Estimated by a model fitted to DFT

Formula	Method	Remark	Work of separation [J/m²]
film of tetragonal GeO2(100) on ZnRh2O4(100)	ML-estimated r2SCAN+rVV10	-	1.3
film of TlAgTe(100) on CaMg2Bi2(0001)	ML-estimated r2SCAN+rVV10	-	0.71
film of RbErO2(10-14) on RbSmS2(10-14)	ML-estimated r2SCAN+rVV10	-	0.65
film of PtTe2(0001) on PdCoO2(01-15)	ML-estimated r2SCAN+rVV10	-	1.61
Amm2 BaTiO3(100) on P4/nmm PbBrF(001)	ML-estimated r2SCAN+rVV10	-	0.52
film of Pd(111) on LuMg(110)	ML-estimated r2SCAN+rVV10	-	4.61
film of Sr4P2O(110) on NdOBr(001)	ML-estimated r2SCAN+rVV10	-	0.33
film of NdTe(100) on YPt2(111)	ML-estimated r2SCAN+rVV10	-	2.09
film of NaAlF4(010) on BiNbO4(010)	ML-estimated r2SCAN+rVV10	-	0.41
Fm-3m TbTe(100) on Fm-3m Co2MnSn(100)	ML-estimated r2SCAN+rVV10	-	2.58
film of Ti5Al2C3(0001) on Mo(100)	ML-estimated r2SCAN+rVV10	-	4.25
film of TmAu(100) on Mo3Te4(10-11)	ML-estimated r2SCAN+rVV10	-	2.31
film of In(001) on SrNiF6(11-20)	ML-estimated r2SCAN+rVV10	this method failed a lab check: work of separation	2.54
film of LiGa(111) on K(111)	ML-estimated r2SCAN+rVV10	-	0.53
Pb(111) on Si-ended La2SiO5(010) (X1 oxyorthosilicate structure)	ML-estimated r2SCAN+rVV10	this method failed a lab check: a work of adhesion's change between two substrates	0.44
Pd(001) in contact with C49-structured TiSi2(001)	ML-estimated r2SCAN+rVV10	this method has passed no lab check, and failed one on pairs that react	4.7
film of ZnSiO3(110) on BaSe(100)	ML-estimated r2SCAN+rVV10	-	0.89
K(110) on MoSi2(001) (molybdenum disilicide structure)	ML-estimated r2SCAN+rVV10	this method has passed no lab check, and failed one on pairs that react	1.05
film of Ti3Se4(10-10) on ZrIr3(111)	ML-estimated r2SCAN+rVV10	-	2.35
film of LaZn5(10-10) on PrPt2(100)	ML-estimated r2SCAN+rVV10	-	3.06
film of VNi3(112) on ScS(100)	ML-estimated r2SCAN+rVV10	-	2.2
P63/mmc CuS(0001) on Pm-3m MgPd(111)	ML-estimated r2SCAN+rVV10	-	1.99
film of CoSi2(110) on BaZrO3(110)	ML-estimated r2SCAN+rVV10	this method failed a lab check: work of separation	1.52
film of Bi2Sn2O7(110) on cubic C(110)	ML-estimated r2SCAN+rVV10	-	1.74
Pm-3m Ni3Si(110) on R-3c Al2O3(11-23)	ML-estimated r2SCAN+rVV10	this method failed a lab check: work of separation	2.23
film of Pt2B(0001) on CaPtF6(11-20)	ML-estimated r2SCAN+rVV10	this method failed a lab check: work of separation	0.92
I41/amd CaCrO4(100) on P63/mmc LiO(10-10)	ML-estimated r2SCAN+rVV10	-	0.4
film of Mg(10-10) on MgS(100)	ML-estimated r2SCAN+rVV10	this method failed a lab check: work of separation	0.47
film of Sr(0001) on IrO2(101)	ML-estimated r2SCAN+rVV10	-	3.15
R-3m CuInO2(01-12) on P-3m1 CaMg2As2(10-11)	ML-estimated r2SCAN+rVV10	-	0.93
film of Pb(111) on Nb2GaC(0001)	ML-estimated r2SCAN+rVV10	-	2.66
Hf(0001) on PtSi(011) (MnP structure)	ML-estimated r2SCAN+rVV10	this method has passed no lab check, and failed one on pairs that react	3.8